Compound & Space group & Method & Estimated least direct gap [eV] \\
\hline
Rb$_2$Li$_2$ThSe$_4$ & C2/m, No. 12 & ML-r2SCAN+rVV10 & 2.60 \\
CaSc2S4 & P2/m & ML-HSE06 & 2.15 \\
Na16Pt7ZrH16F64 & C2/m & ML-HSE06 & 4.43 \\
Cs$_2$YCdHgSe$_6$ & C2/c, No. 15 & ML-r2SCAN+rVV10 & 1.05 \\
Zr7NiBr12 & R-3 & ML-r2SCAN+rVV10 & 0.36 \\
barium orthostannate & Cmce, No. 64 & ML-r2SCANh & 4.66 \\
ZrNH & R-3m & ML-r2SCANh & 2.68 \\
LiAgBeBr$_4$ & P2$_1$/m, No. 11 & ML-r2SCAN+rVV10 & 3.87 \\